Estimates for ideal, clean interfaces

rhombohedral La₄Ti₃O₁₂(011̄2) on top of orthorhombic BaGeO₃(001); ML-estimated r²SCAN+rVV10; W_sep 1.1 J/m2
hexagonal Pt₂Si₃(101̄0) on top of cubic YPd₃(100); ML-estimated r²SCAN+rVV10; W_sep 3.4 J/m2
half-Heusler NbFeSb(110) on top of orthorhombic Rb₂P₃(111); ML-estimated r²SCAN+rVV10; W_sep 1.3 J/m2
P63/mmc Nb2GaC(0001) on Pmn21 WTe2(001); ML-estimated r²SCAN+rVV10; W_sep 1.9 J/m2
tetragonal ZnSnAs₂(110) on top of orthorhombic LaYO₃(100); ML-estimated r²SCAN+rVV10; W_sep 1.3 J/m2
cubic HfN(100) on top of orthorhombic Ca₂SnO₄(010); ML-estimated r²SCAN+rVV10 (remark: this method failed a lab check: work of separation); W_sep 2.7 J/m2
monoclinic Ni₃Sn₄(001) on top of half-Heusler ZrCoBi(100); ML-estimated r²SCAN+rVV10 (remark: this method failed a lab check: work of separation); W_sep 2.2 J/m2
Fm-3m Au(111) on Pc Ag2ZnSiO4(010); ML-estimated r²SCAN+rVV10 (remark: this method failed a lab check: work of separation); W_sep 1.3 J/m2
rhombohedral B₁₃C₂(0001) on top of hexagonal Tc(0001); ML-estimated r²SCAN+rVV10; W_sep 5.3 J/m2
cubic NbC(100) on top of tetragonal FePd(101); ML-estimated r²SCAN+rVV10; W_sep 2.6 J/m2
I4/m Hf5Te4(110) on Fm-3m Pb(100); ML-estimated r²SCAN+rVV10; W_sep 0.9 J/m2
P4/mmm TiAlN2(110) [rock salt (100)] on F-43m ZnTe(110); ML-estimated r²SCAN+rVV10 (remark: this method failed a lab check: work of separation); W_sep 0.5 J/m2
Fm-3m YSe(100) on Cmcm V2B3(111); ML-estimated r²SCAN+rVV10; W_sep 2.1 J/m2
I4/mmm In(001) on Fm-3m LiBr(100); ML-estimated r²SCAN+rVV10 (remark: this method failed a lab check: work of separation); W_sep 0.3 J/m2
cubic SrHg(110) on top of orthorhombic InOF(100); ML-estimated r²SCAN+rVV10 (remark: this method failed a lab check: work of separation); W_sep 2.7 J/m2
cubic Dy₂O₃(110) on top of orthorhombic NaAlF₄(010); ML-estimated r²SCAN+rVV10; W_sep 1.4 J/m2
interface between Be(0001) and SrVO₃(110); ML-estimated r²SCAN+rVV10 (remark: this method has passed no lab check, and failed one on pairs that react); W_sep 1.8 J/m2
hexagonal ZnS(0001)A on top of rhombohedral TlErS₂(0001); ML-estimated r²SCAN+rVV10; W_sep 0.3 J/m2
cubic YB₁₂(100) on top of fcc Ag(111); ML-estimated r²SCAN+rVV10; W_sep 1.8 J/m2
tetragonal ZrSiS(001) on top of cubic ScF₃(100); ML-estimated r²SCAN+rVV10 (remark: this method failed a lab check: work of separation); W_sep 0.6 J/m2
L12 NbRh₃(110) on top of cubic PtAl(110); ML-estimated r²SCAN+rVV10; W_sep 4.3 J/m2
cubic RbGeI₃(100) on top of tetragonal CaO₂(001); ML-estimated r²SCAN+rVV10; W_sep 0.2 J/m2
I4/mmm NbPd3(001) on P4/nmm BiOBr(001); ML-estimated r²SCAN+rVV10 (remark: this method failed a lab check: work of separation); W_sep 1 J/m2
Fm-3m NiSi2(111) on Fm-3m K2Te(111); ML-estimated r²SCAN+rVV10 (remark: this method failed a lab check: work of separation); W_sep 0.4 J/m2